Approximate values: calculated results with some random noise added.

Here the barrier height for holes going from the bottom layer to the top layer for LaOBr on GaSe (remark: this method failed a lab check: barrier for holes) is given by approximate r²SCAN+rVV10 with HSE06 band edges as 1.7 eV.
In the case of migration of the C(O)–Vac(O) pair in β-Ga₂O₃ (C2/m, no. 12, neutral), the max. E_TS over solute jumps from approximate r2SCAN is about 2.16 eV.
Estimated E_b (solute–vacancy, positive = attractive) for Mg migration by the vacancy mechanism in Au (Fm-3m, fcc, on Au's site, paired with a vacancy of Au) (approximate r2SCAN): about 0.0 eV.
We consider Cr solute in Mo at 550 K, for which the approximate r2SCAN free energy change per solute atom on segregation from the bulk to grain boundaries is about -0.36 eV.
Approximate r2SCAN puts the metastable (+/0) donor level above the valence band for F substituting for O adjacent to interstitial H in hafnon (HfSiO₄) at 1.5 eV.
Within approximate r2SCAN, the lowest obtained energy ΔE_min at 4.07 Å defect spacing and charge -2, measured from the closest-pair configuration for Al substituting for Hf adjacent to N substituting for O in ferroelectric orthorhombic HfO₂ comes to about -0.1 eV.
The pair binding energy (neutral defects, energy cost of separating the pair) obtained with approximate HSE06 for N substituting for S adjacent to Ta substituting for Mo in 2H-MoS₂ (P6₃/mmc, no. 194) is 0.68 eV.
The approximate HSE06 number for the E_seg (relative to bulk Si₀.₇₅Ge₀.₂₅) of an interstitial F atom at the Si₀.₇₅Ge₀.₂₅-on-Si(110) interface (areal density 1.19 × 10¹⁴ cm⁻²) (remark: the alloy is an ordered stand-in) is -0.1 eV.
The short answer is that the approximate r2SCAN work of adhesion W_ad for rigid separation for largely disordered HfTl in contact with a-HfO₂, interfacial oxygen 2 nm⁻² (remark: a learned potential made the glass) is 3.4 J/m2.
Within the approximate HSE06 approximation, the (5+/3+) transition level below the conduction band for S substituting for O adjacent to Zr substituting for Ga in monoclinic Ga₂O₃ (remark: S_O–Zr_Ga(+5) may not be converged; the host may rearrange around S_O–Zr_Ga(+5)) takes the value 3.1 eV.
At the approximate HSE06 level, the (0/2-) transition level above the valence band for Al on Zr's site next to Y on Zr's site in monoclinic ZrO2 (P21/c) (remark: the host may rearrange around Al_Zr–Y_Zr(0)) is 1.5 eV.
The table lists the approximate HSE06 energy to move the dopant from the silicon interior to the Si₀.₅Ge₀.₅ interior for N in place of Ge or Si at the interface of Si0.5Ge0.5 on Si(110) (1.19×10¹⁴ per cm²) (remark: another sort of site lies lower; the alloy is an ordered stand-in) as about -0.11 eV.
For Sn substituting for Hf adjacent to an O vacancy defect in monoclinic HfO₂ (P2₁/c, no. 14), the approximate HSE06 pair binding energy (Fermi level at the host's own trapped hole's level, energy cost of separating the pair) is about 0.2 eV.
Method: approximate r2SCAN; property: free energy change per solute atom on segregation from the bulk to grain boundaries; structure: Ni solute in Ta at 700 K; value: -1.14 eV.
Applied to YVO₄(100) with an In(101) overlayer (remark: this method failed a lab check: a work of adhesion's change between two substrates), approximate r²SCAN+rVV10 gives the work of separation as 0.89 J/m2.
For interstitial Cl (Clᵢ) diffusion in wurtzite BeO (P6₃mc, no. 186, +1 charge state), approximate HSE06 gives the migration barrier in the (0 0 1) plane as about 2.32 eV.
With the approximate r²SCAN+rVV10 with HSE06 band edges functional, the barrier height for electrons going from the bottom layer to the top layer for MgPSe3 on WSi2N4 works out to -0.37 eV.
